Estimated by a model fitted to DFT

HfO2, Ag in interstitial configuration, q = +2, polar orthorhombic; ML-estimated r2SCAN; migration energy: 1.78 eV
ZnSe, +6 state of W on interstitial sites, zinc-blende; ML-estimated r2SCAN; migration barrier: 2.11 eV
zinc-blende GaSb, interstitial Mo atom in the +1 charge state; surrogate r2SCAN; long-range migration barrier: 0.95 eV
BeO (P63mc), S_O + V_O complex in the +2 charge state, wurtzite; estimated r2SCAN; activation energy for migration: 2.9 eV